Estimates, from a fitted model

For each compound: ML-estimated C_11 [GPa]; ML-estimated coefficient of thermal expansion [10⁻⁶/K]; ML-estimated elastic modulus E [gigapascals]; ML-estimated enthalpy of formation [eV/atom]
V0.81Cr0.19 | 250 8 120 -0.03
Ag3 Ga3 Hf1 O8 | 210 7.5 130 -1.87
Ga1 N4 Nd3 | 220 10 170 -1.39
Cd0.98Zn0.02 (R-3m, No. 166) | 100 30 59 -0.02
Cr5 Eu1 (P6/mmm, No. 191) | 150 14 130 0.10
Fe1 Ni1 Ti1 | 220 11 180 -0.34
BaCo2.13Ru3.87O11 | 290 9 170 -1.46
Bi2 C2 O7 | 120 17 80 -1.45
Ni0.81Fe0.19O | 310 11 210 -1.31
CdCl0.5F1.5 (Fm-3m, No. 225) | 130 20 64 -2.17
Ce1 Ga1 Ni4 (P6/mmm, No. 191) | 190 12 160 -0.48
Nb1 P1 V1 (Im-3m, No. 229) | 360 8 310 -0.88
PtPb3F8 (Fm-3m) | 90 23 54 -2.08
Al4Pd9 | 240 13 170 -0.80
Al2Mg3O12Sn3 | 260 6.7 210 -2.68
NaTmF4 | 130 18 80 -3.99